Surrogate-model predictions for materials that may not exist (not first-principles results).

Within ML-r2SCAN+rVV10, a-Ag–Ge–Te–Se (14 at.% Ag, 37 at.% Ge, 22 at.% Te and 27 at.% Se) (remark: a learned potential made the glass) is found to have a density of 5.66 g/cm3.
the Bi₈CaBaSe₆(111) surface [P2] was studied in ML-DFT (r2SCAN), where its surface formation energy equals 0.26 J/m^2.